Surrogate-model predictions

ML-predicted HSE06 run on tetragonal germania, Li_Ge–V_Ge complex (remark: shallow levels aren't counted) finished: (0/1-) charge transition level above the VBM = 1.03 eV
ML-HSE06 run on alpha-Al2O3 (R-3c), Fe on Al's site next to Mn on Al's site finished: binding energy for Fe_Al⁰ + Mn_Al¹⁺ → (Fe_Al–Mn_Al)¹⁺ (positive means attraction) = 0.27 eV
estimated HSE06 run on zinc-blende gallium arsenide (F-43m), B_Ga–Cd_Ga complex finished: binding energy for B_Ga⁰ + Cd_Ga¹⁻ → (B_Ga–Cd_Ga)¹⁻ (positive means attraction) = 0.11 eV
estimated HSE06 run on hexagonal zinc oxide (P6_3mc), B_i migration, wurtzite, charge state +1 finished: migration barrier = 1.16 eV
ML-estimated r2SCAN run on hexagonal silicon carbide (P6_3mc), S_i migration, 4H, charge state +1 finished: migration barrier = 1.95 eV
ML-HSE06 run on baddeleyite (zirconium dioxide), Cu_Zr–Y_Zr complex finished: binding energy for Cu_Zr¹⁺ + Y_Zr⁰ → (Cu_Zr–Y_Zr)¹⁺ (positive means attraction) = 1.04 eV
estimated HSE06 run on cubic scandia, Ag_Sc–O_Sc complex (remark: shallow levels aren't counted) finished: (1+/0) charge transition level above the VBM = 1.34 eV
ML-HSE06 run on wurtzite aluminum nitride, Li_i–N_i complex finished: binding energy for Li_i¹⁺ + N_i¹⁻ → (Li_i–N_i)⁰ (positive means attraction) = 1.37 eV
estimated r2SCAN run on cubic zinc sulphide (F-43m), Te_i migration, zinc-blende, charge state +1 finished: migration barrier = 0.71 eV
estimated HSE06 run on zinc-blende SiGe (F-43m), Nb_Ge–Na_i complex, ordered alloy phase finished: binding energy for Nb_Ge⁰ + Na_i¹⁺ → (Nb_Ge–Na_i)¹⁺ (positive means attraction) = 0.29 eV
surrogate r2SCAN run on tetragonal tin monoxide (P4/nmm), Ti_i migration, tetragonal, charge state +3 finished: migration barrier = 1.08 eV
estimated r2SCAN run on hexagonal silicon nitride (P6_3/m), Se_i migration, β-phase, charge state +2 finished: migration barrier = 0.27 eV
ML-estimated r2SCAN run on MgO (Fm-3m), Bi migration by the interstitial mechanism, rock-salt, charge +5 finished: migration barrier = 3.55 eV
estimated r2SCAN run on rhombohedral yttrium oxyfluoride (R-3m), Ta_i migration, rhombohedral, charge state +3 finished: migration barrier = 1.83 eV
ML-HSE06 run on CuAu-I ordered InGaAs2 (P-4m2), Ti on Ga's site next to interstitial F, an ordered alloy finished: binding energy for Ti_Ga¹⁺ + F_i¹⁻ → (Ti_Ga–F_i)⁰ (positive means attraction) = 0.58 eV
ML-predicted HSE06 run on monoclinic HZO (Pc), Re_Zr–Zr_i complex, ordered alloy phase (remark: shallow levels aren't counted) finished: (0/1-) charge transition level below the CBM = 1.27 eV
ML-predicted HSE06 run on 2H-tungsten diselenide, Sn_W–K_i complex finished: binding energy for Sn_W⁰ + K_i¹⁺ → (Sn_W–K_i)¹⁺ (positive means attraction) = 0.1 eV
estimated HSE06 run on β-Ga2O3 (C2/m), Hf on Ga's site next to La on Ga's site finished: binding energy for neutral defects (positive means attraction) = 0.1 eV
ML-HSE06 run on wurtzite GaN (P63mc), As on N's site next to Ta on Ga's site (remark: shallow levels aren't counted) finished: (2+/1+) charge transition level below the CBM = 0.82 eV
ML-predicted r2SCAN run on orthorhombic yttrium fluoride (Pnma), Zr_i migration, orthorhombic, charge state +2 finished: migration barrier = 1.68 eV
ML-predicted HSE06 run on 2H-molybdenum disulphide (P6_3/mmc), Ge_Mo–Mg_Mo complex finished: binding energy for EF at the CBM (positive means attraction) = -1.42 eV
ML-estimated HSE06 run on monoclinic HfO2 (P21/c), In on Hf's site next to interstitial O finished: binding energy for In_Hf⁰ + O_i²⁺ → (In_Hf–O_i)²⁺ (positive means attraction) = 0.7 eV
ML-estimated HSE06 run on zinc-blende indium phosphide, C_P–F_i complex finished: binding energy for C_P¹⁻ + F_i¹⁺ → (C_P–F_i)⁰ (positive means attraction) = 1.06 eV
ML-HSE06 run on sinoite (disilicon dinitride oxide), P_Si–Ti_Si complex (remark: shallow levels aren't counted) finished: (1-/2-) charge transition level below the CBM = 1.28 eV
estimated r2SCAN run on cubic tantalum carbide (Fm-3m), migration of the Bi_Ta–V_Ta pair, rock-salt finished: migration barrier = 5.03 eV
ML-predicted HSE06 run on cubic copper(I) oxide (Pn-3m), Nb_Cu–Be_i complex finished: binding energy for Nb_Cu¹⁺ + Be_i⁰ → (Nb_Cu–Be_i)¹⁺ (positive means attraction) = 0.38 eV
surrogate HSE06 run on hexagonal La2O3 (P-3m1), As on O's site next to F on O's site finished: binding energy for As_O⁰ + F_O¹⁺ → (As_O–F_O)¹⁺ (positive means attraction) = 0.16 eV
ML-r2SCAN run on hexagonal tungsten disulfide (P6_3/mmc), Cl_i migration, bulk 2H, charge state -1 finished: migration barrier = 0.99 eV
ML-estimated HSE06 run on cubic carbon (Fd-3m), Sn_C–Zn_C complex (remark: shallow levels aren't counted) finished: (1+/0) charge transition level above the VBM = 0.54 eV
estimated HSE06 run on diamond cubic silicon, Ga_Si–Mo_Si complex (remark: shallow levels aren't counted) finished: (1+/0) charge transition level above the VBM = 0.96 eV
ML-predicted HSE06 run on rutile SnO2 (P42/mnm), Al on Sn's site next to As on O's site (remark: shallow levels aren't counted) finished: (2+/0) charge transition level above the VBM = 2.08 eV
ML-predicted HSE06 run on bixbyite indium(III) oxide (Ia-3), S_O–Te_O complex (remark: shallow levels aren't counted) finished: (6+/4+) charge transition level above the VBM = 0.51 eV